The numbers that follow are not calculations or measurements: all are machine-learned estimates of what the specified method would give. Some random noise has been added.

The relaxed film-substrate work of separation for an interface holding 2.1 atoms/nm² of F between TiAl(101) and polar orthorhombic hafnia-type HfO2(110) (remark: not checked against measurements), according to estimated r²SCAN, is 1.5 J/m^2.
Density functional theory with estimated r2SCAN+rVV10 puts the work of separation (relaxed, with the impurity staying on whichever surface gives the lower energy) for the Pt(111)-on-La-terminated La2SiO5(010) interface carrying 2/3 ML of Mg (remark: this method failed a lab check: a work of adhesion's change between two substrates) at 1.9 J/m^2.
We consider CuPd(110) on ZnGa2O4(001) with a sheet density of 2.9e14 S atoms per cm² trapped beneath the film (remark: not checked against measurements), for which the estimated r²SCAN interfacial work of separation (both surfaces relaxed, impurity retained by the one that binds it more strongly) is about 0.5 J/m^2.
Based on estimated r²SCAN, the relaxed adhesion energy (work per area to split the interface, minimized over which surface keeps the impurity) for the RuAl(110)/YAlO3(100) stack with C at a dose of 2.6e14 cm^-2 between the layers (remark: not checked against measurements) is estimated at 1.3 J/m^2.
System: the Al3Sc(111)/4H-type SiC(11-20) boundary decorated with H at a coverage of 0.81 ML (remark: not checked against measurements); functional: estimated r²SCAN; relaxed separation energy per unit area: 0.3 J/m^2.
With the estimated r2SCAN+rVV10 functional, the separation energy per unit area (after relaxation, impurity kept on the side that minimizes the energy) for the interface between Pb(111) and Si-terminated RuSi(111) containing 6.8 Cl atoms per square nanometre (remark: this method has passed no lab check, and failed one on pairs that react) works out to about 0.5 J/m^2.
Result for an interface holding an amount of F equivalent to 0.18 ML between Au(001) and polar orthorhombic hafnia-type ZrO2(210) (remark: this method failed a lab check: a work of adhesion's change between two substrates), estimated r2SCAN+rVV10 level, film-substrate work of separation (including relaxation, with the impurity remaining on the surface where it is more stable): 1.3 J/m^2.
The estimated r2SCAN+rVV10 result for the relaxed adhesion energy (work per area to split the interface, minimized over which surface keeps the impurity) of the Co(0001)-on-CaF2(111) interface carrying a sheet density of 6.6e14 Cl atoms per cm² (remark: this method failed a lab check: a work of adhesion's change between two substrates) is 0.5 J/m^2.
We consider Ir(111) on ZnGa2O4(001) with 6.5 F atoms per square nanometre trapped beneath the film (remark: not checked against measurements), for which the estimated r²SCAN relaxed film-substrate work of separation is 0.5 J/m^2.
As for a film of Bi(0001) on MoSi2(110) with 1.1e15 atoms/cm² of Mg at the interface (remark: this method has passed no lab check, and failed one on pairs that react), the work of separation (relaxed, with the impurity staying on whichever surface gives the lower energy) with estimated r2SCAN+rVV10 comes out at about 0.9 J/m^2.
For a system consisting of an interface holding an amount of H equivalent to 0.43 ML between Bi(0001) and Ta-terminated Ta2AlC(0001) (remark: this method has passed no lab check, and failed one on pairs that react), the estimated r2SCAN+rVV10 relaxed separation energy per unit area is about 1.6 J/m^2.
Checked the estimated r2SCAN+rVV10 impurity-modified work of separation for the interface between Pd(001) and corundum-type Al2O3(11-20) containing 5.6 Cl atoms per square nanometre (remark: this method failed a lab check: a work of adhesion's change between two substrates) and got 0.47 J/m^2.
The work of separation (relaxed, with the impurity staying on whichever surface gives the lower energy) for the Bi(0001)/MgO(001) boundary decorated with 4.7e14 atoms/cm² of C (remark: not checked against measurements), according to estimated r²SCAN, is 0.2 J/m^2.
Estimated r2SCAN+rVV10 predicts the relaxed interfacial work of separation for the TiAl(101)/CaZrO3(001) interface with 9.8e14 atoms/cm² of Cl (remark: this method failed a lab check: a work of adhesion's change between two substrates) to be 0.4 J/m^2.
Checked the estimated r²SCAN impurity-modified work of separation for a layer of Cu(111) on a substrate of YTaO4(010) with S impurities at 1.3e15 cm⁻² sandwiched between them (remark: not checked against measurements) and got about 0.0 J/m^2.
When Cr(110)/MgO(110) with 6.7 H atoms per square nanometre between film and substrate (remark: this method failed a lab check: a work of adhesion's change between two substrates) is treated with estimated r2SCAN+rVV10, the interfacial work of separation is 1.7 J/m^2.
